ML estimates for materials that may not exist.

Rb5Ge3 (#117)
functional: ML-r²SCAN
predicted VBM–CBM gap: 0.00 eV

HfRu on SiGe(001)
functional: ML-r²SCAN with HSE06 band edges
remark: this method failed a lab check
n-type Schottky barrier height: 0.55 eV

Ga4Cu18Se13 (#71)
functional: ML-r²SCAN
plasma energy ħω_p: 0.97 eV

Mg2FeCoO6 (#17)
functional: ML-r²SCAN+U
remark: without LO-TO splitting
highest-frequency Γ mode without LO–TO splitting: 688 cm^-1

Rb2CeUN4 (P2/m), V on U's site
functional: ML-r²SCAN with HSE06 band edges
remark: further charges may be stable
ε(+1/0) − E_v: 0.81 eV

Hf2Y2O7 gate dielectric on Si3Ge
functional: ML-r²SCAN with hybrid band edges
remark: a learned potential made the glass; this method failed a lab check
conduction band offset (insulator relative to the semiconductor): 1.93 eV

SrSb2O6 (10-11)/Zn2SnO4 (001) [spinel (100)] junction
functional: ML-r²SCAN+rVV10
remark: this method failed a lab check
interface separation energy: 1.39 J/m^2

Lu2Ir3B6 (#65), (041) surface
functional: ML-RPBE
adsorption energy of atomic hydrogen at the GGA-RPBE level: -0.65 eV

Sr3CaO4 (#221)
functional: ML-r²SCANh
heat of formation: -3.00 eV/atom

CdAs2 (110)/ZrRu (111) junction
functional: ML-r²SCAN+rVV10
remark: this method failed a lab check
interface separation energy: 3.11 J/m^2

Na2Ac2Mn2AlLi10 (#139)
functional: ML-r²SCAN
predicted VBM–CBM gap: 0.00 eV

FrMnSiI2Br3 (#5), (001) surface, from the bulk band edges
functional: ML-HSE
ionization potential (IP): 5.89 eV

Zn0.0625Cd0.9375S0.0625Te0.9375/In0.3125Al0.25Ga0.4375As0.3125Sb0.6875 interface on a (001) CdS0.1875Te0.8125 substrate
functional: ML-HSE06 with spin–orbit coupling
remark: this method failed a lab check
conduction band offset (second layer relative to the first layer): -0.30 eV

Pt3Sn(111) on HfO2(−111) (baddeleyite structure)
functional: ML-r²SCAN+rVV10 with HSE06 band edges
n-type Schottky barrier height: 2.50 eV

GaPSeS3 (#1), carriers: both
functional: ML-HSE06 with spin-orbit coupling where it matters, averaged at 300 K, over all directions
HSE06 mean hole effective mass m_h*: 0.94 m_0

Sc5Si3 on diamond(001)
functional: ML-r²SCAN
interface energy: 3.29 J/m^2

amorphous Sn6Se60S34
functional: ML-r²SCAN+rVV10
remark: a learned potential made the glass
formation energy per atom: 0.06 eV/atom

amorphous Hf71Zr18Al7Si4 oxynitride with 20% N
functional: ML-r²SCAN+rVV10
remark: a learned potential made the glass
formation energy per atom: -3.22 eV/atom

amorphous Ca55Zr33Mg12
functional: ML-r²SCAN
remark: a learned potential made the glass
density ρ: 2.67 g cm⁻³

Cs6SiNaPb8 (#205)
functional: ML-r²SCAN+rVV10
elastic shear modulus: 6.7 GPa

MgCdGe2As4 (I-4), Ni on Mg's site
functional: ML-r²SCAN+rVV10 with HSE06 band edges
remark: further charges may be stable
ε(0/-1) − E_v: 0.71 eV

Re (0001)/Pb-ended PbTiO3 (100) interface
functional: ML-r²SCAN+rVV10
remark: this method failed a lab check
work of interfacial separation per unit area: 1.08 J/m^2

S11PtSi24 (C2), (20-1) surface
functional: ML-r²SCAN
surface energy per unit area: 0.87 J/m^2

In0.0625Al0.5625Ga0.375As/Ga0.875In0.125P interface on a (001) Al0.4375Ga0.5625P substrate
functional: ML-HSE06 with spin–orbit coupling
remark: this method failed a lab check
valence band offset (first layer relative to the second layer): 0.36 eV